ML-r2SCAN+rVV10 predicts that amorphous Zr66Fe34 oxynitride with 8% N (remark: a learned potential made the glass) has an elastic modulus (E) of 129 GPa.

ML-DFT-r2SCAN gives Fe79Hf13Ta8 metallic glass (remark: a learned potential made the glass; the modulus is about 15% above a fully relaxed glass's) an elastic modulus (E) of 136 GPa.

ML-r2SCAN+rVV10 gives a-Ge36Se12Te52 (remark: a learned potential made the glass) an elastic modulus (E) of 22.4 GPa.

ML-r2SCAN+rVV10 predicts that a-SiZrOxNy (Si:Zr = 84:16, O:N = 65:35) (remark: a learned potential made the glass) has an elastic modulus (E) of 123 GPa.

ML-DFT-r2SCAN gives B27Fe46Y27 metallic glass (remark: a learned potential made the glass; the modulus is about 15% above a fully relaxed glass's) an elastic modulus (E) of 92 GPa.

ML-r2SCAN+rVV10 predicts that a-SiCaAlOxNy (Si:Ca:Al = 62:24:14, O:N = 60:40) (remark: a learned potential made the glass) has an elastic modulus (E) of 121 GPa.

ML-r2SCAN+rVV10 gives amorphous Sn41Ga37In15Ni7 oxide (remark: a learned potential made the glass) an elastic modulus (E) of 124 GPa.

ML-r2SCAN+rVV10 predicts that a-Sc15Se7Te59Ti19 (remark: a learned potential made the glass) has an elastic modulus (E) of 33.5 GPa.

ML-r2SCAN+rVV10 predicts that a-In0.39Ga0.31Mg0.18Sn0.12O1.47 (remark: a learned potential made the glass) has an elastic modulus (E) of 116 GPa.

ML-r2SCAN+rVV10 predicts that a-Zn0.49In0.45Ga0.06O1.255 (remark: a learned potential made the glass) has an elastic modulus (E) of 101 GPa.

ML-r2SCAN+rVV10 gives a-Ge8Se44Si48 (remark: a learned potential made the glass) an elastic modulus (E) of 38.7 GPa.

ML-r2SCAN+rVV10 gives a-Ge45P20Te35 (remark: a learned potential made the glass) an elastic modulus (E) of 35.9 GPa.

ML-r2SCAN+rVV10 gives a-S46Sn37Te17 (remark: a learned potential made the glass) an elastic modulus (E) of 25.8 GPa.

ML-r2SCAN+rVV10 gives amorphous B40Si20N40 at 2.459 g/cm³ (remark: a learned potential made the glass) an elastic modulus (E) of 197 GPa.

ML-r2SCAN+rVV10 predicts that a-As13Ge14Se73 (remark: a learned potential made the glass) has an elastic modulus (E) of 13.2 GPa.

ML-r2SCAN+rVV10 predicts that a-As22Ge47Se20Y11 (remark: a learned potential made the glass) has an elastic modulus (E) of 54 GPa.

ML-r2SCAN+rVV10 gives amorphous indium tellurium gallium bismuth oxide (Te/(In+Te+Ga+Bi) = 0.25, Ga/(In+Te+Ga+Bi) = 0.13, Bi/(In+Te+Ga+Bi) = 0.07) (remark: a learned potential made the glass) an elastic modulus (E) of 80 GPa.

ML-r2SCAN+rVV10 predicts that amorphous Si53La37Hf10 oxide (remark: a learned potential made the glass) has an elastic modulus (E) of 79 GPa.

ML-r2SCAN+rVV10 gives a-B50O7Si43 (mass density 2.482 g cm⁻³) (remark: a learned potential made the glass) an elastic modulus (E) of 175 GPa.

ML-r2SCAN+rVV10 predicts that a-TiBaOxNy (Ti:Ba = 86:14, O:N = 17:83) (remark: a learned potential made the glass) has an elastic modulus (E) of 134 GPa.

ML-r2SCAN+rVV10 predicts that a-Sn0.47Zn0.35Mg0.18O1.47 (remark: a learned potential made the glass) has an elastic modulus (E) of 120 GPa.

ML-r2SCAN+rVV10 gives amorphous Zr43N57 at 2.671 g/cm³ (remark: a learned potential made the glass) an elastic modulus (E) of 199 GPa.

ML-r2SCAN+rVV10 predicts that amorphous Hf51Lu49 oxide (remark: a learned potential made the glass) has an elastic modulus (E) of 135 GPa.

ML-r2SCAN+rVV10 gives a-S29Sb12Te59 (remark: a learned potential made the glass) an elastic modulus (E) of 18.9 GPa.

ML-r2SCAN+rVV10 gives a-In0.59Ge0.17Hf0.16Sn0.08O1.705 (remark: a learned potential made the glass) an elastic modulus (E) of 109 GPa.

ML-r2SCAN+rVV10 predicts that amorphous Zn82Hf18 oxide (remark: a learned potential made the glass) has an elastic modulus (E) of 98 GPa.

ML-r2SCAN+rVV10 predicts that a-Sb13Se37Te50 (remark: a learned potential made the glass) has an elastic modulus (E) of 18.4 GPa.

ML-r2SCAN+rVV10 gives a-Ta0.69Bi0.31O2.19 (remark: a learned potential made the glass) an elastic modulus (E) of 76 GPa.

ML-r2SCAN+rVV10 predicts that a-LaOxNy (O:N = 75:25) (remark: a learned potential made the glass) has an elastic modulus (E) of 68 GPa.

ML-r2SCAN+rVV10 predicts that a-In0.56Ga0.36Zn0.08O1.46 (remark: a learned potential made the glass) has an elastic modulus (E) of 109 GPa.

ML-r2SCAN+rVV10 gives a-B0.36Si0.3Al0.21P0.13O1.78 (remark: a learned potential made the glass) an elastic modulus (E) of 51.6 GPa.

ML-r2SCAN+rVV10 predicts that a-AlLaBaSiOxNy (Al:La:Ba:Si = 53:19:16:12, O:N = 62:38) (remark: a learned potential made the glass) has an elastic modulus (E) of 101 GPa.